# A fitted model's guesses for materials that may not exist

Q: What does ML-r2SCAN+rVV10 give for amorphous NbLaSiOxNy (Nb:La:Si = 61:23:16, O:N = 41:59) (remark: a learned potential made the glass)?
A: The Young's modulus is 117 GPa.